Estimates, from a fitted model

For each compound: ML-estimated elastic constant C12 [GPa]; ML-estimated Debye temperature [K]; ML-estimated energy of formation [eV/at.]
Ba0.2Sr2.8Si3Bi2O12 is 40.4 370 -2.8
ScSn0.1Al1.9 is 46.5 510 -0.58
Mn4.42Pd3.58 is 81 330 -0.35
O21 P6 Pr4 is 44.9 440 -3.2